Surrogate-model predictions

surrogate r2SCAN+rVV10 gives Pm-3m LaZn (110) on top of P-43m Cu3NbS4 (110) (remark: this method failed a lab check: work of separation) a work of separation per unit area of 1.7 J/m².

surrogate r2SCAN+rVV10 predicts that I-42d CdSnP2 (101) on top of F-43m CdS (110) has a work of separation per unit area of 0.8 J/m².

surrogate r2SCAN+rVV10 predicts that Fm-3m HgPo (110) on top of P3m1 CuScS2 (11-20) (remark: this method failed a lab check: work of separation) has a work of separation per unit area of 0.7 J/m².

surrogate r2SCAN+rVV10 predicts that Pm-3m ZrIr3 (100) on top of I4/mcm AgAuF4 (100) (remark: this method failed a lab check: work of separation) has a work of separation per unit area of 4 J/m².

surrogate r2SCAN+rVV10 predicts that I4/m Ti5Se4 (100) on top of Pnma SrY2O4 (001) (remark: this method failed a lab check: work of separation) has a work of separation per unit area of 1.3 J/m².

surrogate r2SCAN+rVV10 predicts that P6_3/mmc Ti2GaN (0001) on top of Cmcm Hf3AlN (010) has a work of separation per unit area of 4.2 J/m².

surrogate r2SCAN+rVV10 gives Fd-3m ZnCr2O4(100) on P63/mmc LaSeF(10-10) a work of separation per unit area of 1.5 J/m².

surrogate r2SCAN+rVV10 gives Im-3m Nb (110) on top of Pm-3n Nb3Te (110) a work of separation per unit area of 4.4 J/m².

surrogate r2SCAN+rVV10 gives Fm-3m ErSb (100) on top of R-3 NiTiO3 (0001) (remark: this method failed a lab check: work of separation) a work of separation per unit area of 1.7 J/m².

surrogate r2SCAN+rVV10 predicts that Pm-3m SmRh (111) on top of I4_1/amd Sn (110) has a work of separation per unit area of 2.8 J/m².

surrogate r2SCAN+rVV10 predicts that I4/mmm VNi3 (112) on top of Fm-3m PrH2 (110) has a work of separation per unit area of 2.5 J/m².

surrogate r2SCAN+rVV10 predicts that Pnma Ir2Si (100) on top of P6_3/mmc MoSe2 (0001) (remark: this method failed a lab check: work of separation) has a work of separation per unit area of 1.4 J/m².

surrogate r2SCAN+rVV10 predicts that Fm-3m Yb (110) on top of P-3m1 CaCd2Sb2 (01-11) (remark: this method failed a lab check: work of separation) has a work of separation per unit area of 1.7 J/m².

surrogate r2SCAN+rVV10 gives Fm-3m Ag (100) on top of P4/mmm PdHg (110) a work of separation per unit area of 2 J/m².

surrogate r2SCAN+rVV10 gives P4_2/mnm RuO2 (100) on top of Pnma LaRhO3 (100) (remark: this method failed a lab check: work of separation) a work of separation per unit area of 2.9 J/m².

surrogate r2SCAN+rVV10 predicts that P-6m2 TaN (10-10) on top of I4/mcm Ba3TiS5 (001) (remark: this method failed a lab check: work of separation) has a work of separation per unit area of 1.1 J/m².

surrogate r2SCAN+rVV10 gives Ibam SiSe2 (100) on top of R-3m Ba3As2O8 (0001) a work of separation per unit area of 0.2 J/m².

surrogate r2SCAN+rVV10 gives Im-3m Li (100) on top of R-3m HgIn (10-14) a work of separation per unit area of 1.8 J/m².

surrogate r2SCAN+rVV10 gives I4/mmm In(101) on P4132 Ta3Al2C(100) a work of separation per unit area of 2.5 J/m².

surrogate r2SCAN+rVV10 gives CuZn (110) on a BaSO4 (100) substrate (remark: this method failed a lab check: a work of adhesion's change between two substrates) an interface separation energy of 0.5 J/m².

surrogate r2SCAN+rVV10 gives Fm-3m ThSe(100) on R3m GeTe(11-20) (remark: this method failed a lab check: work of separation) a work of separation per unit area of 1.2 J/m².

surrogate r2SCAN+rVV10 predicts that P6_3/mmc La (0001) on top of P6_3/m Si3N4 (0001) (remark: this method failed a lab check: work of separation) has a work of separation per unit area of 3.5 J/m².

surrogate r2SCAN+rVV10 gives P-6m2 WC (10-11) on top of Fm-3m Yb (111) a work of separation per unit area of 2.6 J/m².

surrogate r2SCAN+rVV10 predicts that P4/mcc TaTe4(100) on P4/mmm Sr2Nb5O9(001) has a work of separation per unit area of 1.1 J/m².